Estimates from a network trained on simulations.

Ba3Pa2Te4Se4 (space group #12)
functional: ML-r2SCAN+rVV10
electron effective mass m*: 9.9 m_0

a-Ca0.7Si0.3O1.3/1L-MoS2 stack
functional: ML-r2SCAN with hybrid band edges
remark: a learned potential made the glass; this method failed a lab check
conduction band offset (Ca0.7Si0.3O1.3 relative to MoS2): 3.52 eV

Li4Mn3Fe3Sb2O16 (space group P1)
functional: ML-r2SCAN+U, with HSE06's ε∞
εs: 13.3

La2SiO5 (space group C2/c), Ca on La's site
functional: ML-hybrid DFT (HSE06)
remark: further charges may be stable
charge-state transition level (0/1−) referenced to the VBM: 0.81 eV